Surrogate-model predictions for real and hypothetical materials:

ML-r2SCAN with HSE06's shift run on Te20.5Ta11O68.5 glass (remark: a learned potential made the glass; this method failed a lab check) finished: refractive index at 633 nm = 2.155